# Output of a DFT surrogate for known or invented materials (not first-principles results)

ML-r2SCAN+rVV10 run on BL CrAsS₄ (remark: this method failed a lab check) finished: work of separation = 0.263 J/m²
ML-r2SCAN+rVV10 run on BL V₂Se (remark: this method failed a lab check) finished: work of separation = 0.489 J/m²